Approximate values: calculated results with some random noise added.

With exchange and correlation described by approximate r2SCAN (VASP, relaxed), the dopant segregation energy referenced to the bulk for Sb_Si at the a-Ti$_{0.50}$Si$_{0.50}$/Si contact (plane 5, site 4, 4 Si neighbours, sample 14) is about -0.35 eV.
Modelling B substituting for Si in atomic layer 2 of the interface between amorphous Ti$_{0.50}$Si$_{0.50}$ and Si (site 4, coordinated by 3 Ti and 3 Si, sample 14) with approximate r2SCAN (Ansatz, unrelaxed), one finds that the dopant segregation energy referenced to the bulk is about -0.6 eV.
Based on approximate HSE06+SOC, the dopant segregation energy referenced to the bulk for P substituting for Si in atomic layer 1 of the interface between amorphous Ti$_{0.50}$Si$_{0.50}$ and Si (site 3, coordinated by 6 Ti and 2 Si, sample 11) is estimated at about -1.13 eV.
Using approximate r2SCAN (VASP, unrelaxed), we find that the dopant segregation energy referenced to the bulk for Ga for Si in plane 3 (site 1, with 1 Ge and 3 Si as neighbours) at a contact of amorphous Ti0.33(Si,Ge)0.67 on Si0.5Ge0.5, sample 3 is 0.12 eV.
The approximate r2SCAN (VASP, relaxed) data give the dopant segregation energy referenced to the bulk for B_Si at the a-Ni$_{0.50}$Si$_{0.50}$/Si contact (plane 2, site 2, 4 Si neighbours, sample 2) as about -0.05 eV.
The approximate r2SCAN (Ansatz, on VASP's structure) dopant segregation energy referenced to the bulk for As_Si at the a-Ni$_{0.50}$Si$_{0.50}$/Si contact (plane 2, site 1, 4 Si neighbours, sample 3) is about -0.8 eV.
For Sb for Si in plane 4 (site 1, with 1 Ge and 3 Si as neighbours) at a contact of amorphous Ti0.50(Si,Ge)0.50 on Si0.5Ge0.5, wide sample 6, the dopant segregation energy referenced to the bulk at the approximate r2SCAN (VASP, relaxed, k points: 3, spin orbit: False) level of theory is -0.52 eV.
This section concerns the Si$_{0.5}$Ge$_{0.5}$/amorphous Ti$_{0.33}$(Si,Ge)0.67 interface (sample 3) with Ga in place of Si at site 1 of layer 4 (neighboring atoms: 2 Ge and 2 Si), whose dopant segregation energy referenced to the bulk in approximate r2SCAN (VASP, unrelaxed) is about -0.07 eV.
Based on approximate HSE06+SOC, the dopant segregation energy referenced to the bulk for the As_Si defect with 2 Ge and 2 Si in its coordination shell at site 1 in plane 4 of the Si$_{0.5}$Ge$_{0.5}$/a-Ti$_{0.50}$(Si,Ge)0.50 junction (wide sample 3) is estimated at -1.00 eV.
